Rough figures, taken from calculations and perturbed at random.

If approximate r²SCAN+rVV10 with HSE06 band edges is used for the PbFI/Bi2Te2Se vdW heterojunction (remark: this method failed a lab check: barrier for holes), the resulting hole barrier from the lower sheet into the upper is 1.6 eV.
The value we adopt for the approximate r²SCAN (VASP, relaxed) segregation energy from the bulk of Si-site Sb at the junction of amorphous Ti0.50(Si,Ge)0.50 with Si0.5Ge0.5 (wide sample no. 1, plane 2, site no. 1, local environment: 3 Ge, 1 Si) is about -0.63 eV.
The approximate HSE06 segregation energy (from the interior of Si) for Sb substituting for Ge or Si at the Si/Si0.75Ge0.25(001) interface (1.66×10¹⁴/cm²) (remark: the alloy is an ordered stand-in) is about -0.04 eV.
Note on N on S's site next to a vacancy of W in 2H-WS2 (P63/mmc): transition level above valence band (0/-1) with approximate r2SCAN is about -0.12 eV.
Q: What is the approximate r²SCAN+rVV10 work of separation for cubic LaAlO3(110) with a FeAs2(010) overlayer? A: about 1.40 J/m².
With the approximate r2SCAN functional, the metastable transition level above valence band (0/-1) for Si on Al's site next to a vacancy of O in alpha-Al2O3 (R-3c) (remark: Si_Al–v_O can rearrange into a lower defect) works out to 5.46 eV.
Using approximate HSE06, we find that the metastable transition level below conduction band (-2/-3) for a missing oxygen atom paired with strontium substituting for lanthanum in A-lanthanum oxide is about 0.06 eV.
Our approximate r2SCAN estimate of the segregation energy (from the interior of Si0.25Ge0.75) for Sn_Ge or Sn_Si at the Ge/Si0.25Ge0.75(001) heterointerface (1.59×10¹⁴/cm²) (remark: the alloy is an ordered stand-in) is about -0.01 eV.
Going by approximate r²SCAN+rVV10 with HSE06 band edges, the hole barrier from the lower sheet into the upper for the BiTeBr/BiI3 vdW heterojunction (remark: this method failed a lab check: barrier for holes) should be 0.54 eV.
